Estimates, from a fitted model

ML-estimated static dielectric constant:
ZrSmTaGa2O9 = 22
La1.42Ba0.58NiO4 = 29
Sm2Mn4In6CoO18 = 19
KBGe0.7Si1.3O6 = 6.6
FeZrF6 = 6.1
Ca2CuSi2O7 = 9
KP2 = 8
Ba2YNbEu0.008Ce0.008O6.032 = 45
orthorhombic Ho2ScTaO7 (Imma) = 27
Ba2Ca2YbNb3O13 = 37
ErTaTiS6 = 43
PtSe0.8S1.2 = 18
Ba2CeIrO6 = 23
LaTb2ClO4 = 16
Ba2MgPb2O7 = 18
Ba3NaTaO6 = 21
Ca4GdAu3O10 = 13
NbS2F = 26
RuZn0.197S1.773 = 15
Mo2Na2O8Sr = 7.7
monoclinic Na2Hg2H2I4Br2O (Pc) = 9
Mg3S4 = 10
Ba2Yb0.8Ce0.018Dy0.2NbO6.036 = 35
Ce2YbSe5 = 19